Neural-network predictions for possibly hypothetical materials (not simulated directly):

1. cubic lithium selenide (111)/orthorhombic rubidium tetrachlorozincate (001) interface: ML-r2SCAN+rVV10 with HSE06 band edges valence offset (film less substrate) 2.91 eV
2. AlZnLiF6 (space group P21): ML-DFT (r2SCAN) hole mass 7.8 m_e
3. ZnBi2O4 (space group P42/mbc): ML-HSEsol predicted band gap 3.58 eV
4. Ti25N26 (space group R-3m), (01-12) surface: ML-BEEF-vdW, on RPBE's structures adsorption energy of CH3 by BEEF-vdW 0.60 eV